Neural-network predictions for materials that may not exist (not calculations).

Crystal; Space group; Theory; Shear modulus G [GPa]
Hf2TiPt3Zn3; Pnma; ML-r²SCAN; 46.1
Ca3ScFe6Co2; R-3m; ML-r²SCAN; 41.5
ZnAl3SnAs5; C222; ML-r²SCAN; 40.7
Ba5Sr4In4; Cm; ML-r²SCAN; 8.9